Neither calculated nor measured, every value below is a machine-learned model's estimate of what the named method would find. Some random noise has been added.

Note on substitutional B on the Si site at the SiGe(001) face beneath a layer of Ta5Si3 (relaxed from COD 1528331) (remark: an idealized interface): segregation energy (final minus initial energy as the dopant leaves the semiconductor interior for the best interface site) with ML-estimated r2SCAN is -1.5 eV.
Here the bulk-to-interface segregation energy for the C_i defect at an interface site in the amorphous Al0.8Y0.2O1.5/Ge(001) stack (remark: an idealized interface; a learned potential made the glass) is given by ML-estimated r2SCAN as -1.5 eV.
For the Cr3Ga (relaxed from COD 1524415)/Si(110) interface with interstitial Ta (remark: an idealized interface), the ML-estimated r2SCAN interface segregation energy is about -3.7 eV.
The predicted interface segregation energy (lowest-energy interface site minus semiconductor bulk site) for an extra Ru atom between lattice sites where YPt3 meets Ge(001) (remark: an idealized interface), using ML-estimated r2SCAN, is about -1.4 eV.
System: substitutional Ge on the Si site at the interface of Si(001) with an overlayer of amorphous HfTiO4 (remark: an idealized interface; a learned potential made the glass); functional: ML-estimated r2SCAN; segregation energy (minimum dopant energy over interface sites minus its energy within the semiconductor): -0.2 eV.
The value we adopt for the ML-estimated r2SCAN segregation energy (energy change on moving the dopant from inside the semiconductor to its most stable interface site) of F at an interstitial site at an interface site in the YZn3 (relaxed from COD 2106397)/Si(110) stack (remark: an idealized interface) is -2.3 eV.
As for an interface between V2C (relaxed from COD 1533881) and Si(001) containing Mg occupying one Si site (remark: an idealized interface), the minimum segregation energy (interface minus semiconductor interior, at the most favourable site) with ML-estimated r2SCAN comes out at -3.69 eV.
